| compound | symmetry | functional | stiffness coefficient c13 [GPa] |
|---|---|---|---|
| HgHf3O9 | C2/c, No. 15 | ML-r²SCAN+U | 109 |